Estimates, from a fitted model

Columns: ML-estimated electrical resistivity [μΩ cm]; ML-estimated volume per atom [Å³]
V5Sn is 156, 14.63
LuNiB3 is 44.0, 10.12
P3W2 is 95, 14.88
YSb6 is 85, 29.0
CuGePt is 62, 14.20
HoAgAl3 is 21.5, 19.12
ZnGa is 10.2, 16.91
GaFeCu is 51, 12.84